amorphous Si21Sb25Ge8Te24Se22; ML-r²SCAN+D3 (remark: a learned potential made the glass); formation energy: -0.05 eV/atom
Si20.3Y16.6O58N5 glass; ML-r2SCAN (remark: a learned potential made the glass); formation energy: -3.16 eV/atom
amorphous As17Ge20Si13Se50; ML-r²SCAN+D3 (remark: a learned potential made the glass); formation energy: -0.17 eV/atom
Se-As glass (16 at.% As, balance Se); ML-r²SCAN+D3 (remark: a learned potential made the glass); formation energy: 0.05 eV/atom